Surrogate-model predictions for real and hypothetical materials (not calculations).

Calculations on Ba2IrSbN (#123) with ML-r2SCAN+rVV10 yield a bulk modulus of 57 GPa.
With ML-r2SCAN+U, we obtain for SrLaSbFeO6 (#7) a bulk modulus of 151 GPa.
Calculations on Ni3Ir2Pt2 (#12) with ML-r2SCAN meta-GGA yield a bulk modulus of 260 GPa.
With ML-r2SCAN meta-GGA, we obtain for AgZnInSe3 (#8) a bulk modulus of 57 GPa.